Estimates, from a fitted model

Columns: ML-estimated band gap E_g [electronvolts]; ML-estimated high-frequency dielectric constant; ML-estimated linear thermal expansion coefficient [10⁻⁶ K⁻¹]
Cs2.9K0.1Hf2As5S18, 2.30 4.99 19.1
AsSe3Sn, 1.32 11.9 15.7
YCo0.2Fe0.8O3, 1.86 5.1 9.5
Ga6Co2Si3Se5, 1.27 10.9 11.0
Cr4CoC8I2N14, 2.36 4.64 12.2
CsCuCS3F, 2.35 3.88 25.4
Al0.64Zn0.1274Ni0.0026Ga0.23N, 4.63 4.43 4.5
C5H6LaO7, 5.14 2.76 19.9
TlInTe2O6, 3.55 4.38 17.0
Sr2Al6HgSe12, 3.00 5.5 10.9
In3Si3Cl, 1.18 11.0 10.9
RbGa5Hg4Se12, 1.83 6.9 10.7
BiOCl0.23Br0.77 (P4/nmm, No. 129), 2.79 6.2 21.2
Gd4In0.2Ga0.8SbS9, 2.27 7.2 12.1
KYZnSe3, 2.54 5.2 19.3
AgHg2AlS4, 1.66 6.3 5.1
Ga0.8Fe1.2O3, 2.13 4.75 8.3
CsNbMoO6, 3.27 4.09 12.8
Na0.15Cs0.85YTe3O8 (R-3, No. 148), 3.56 3.80 17.4
Ag2HgSiSe4, 1.55 7.7 6.5
Cu0.8Pb0.2O, 1.08 7.4 11.6
Li0.94Na0.06MgN, 3.22 4.26 14.3
Mg6V2Ag4S6O31, 2.73 3.09 8.7
In2Bi3Se6.65Te0.35I, 1.14 12.3 15.4